trigonal AgWNbO6 (silver tungsten niobium oxide) (space group P-31c) by ML-r²SCAN + spin-orbit coupling -> k-linear spin-splitting coefficient of the valence band 0.0000 eV Å
tetragonal Zr4Ac8Se7SN8 (space group I4/mmm) by ML-r²SCAN + spin-orbit coupling -> k-linear spin-splitting coefficient of the valence band 0.0000 eV Å
La6PrHo3H12S9 (space group C2221) by ML-r²SCAN + spin-orbit coupling -> k-linear spin-splitting coefficient of the valence band 0.0806 eV Å
Fr2ScZnSF6 (space group P2/m) by ML-r²SCAN + spin-orbit coupling -> k-linear spin-splitting coefficient of the valence band 0.0000 eV Å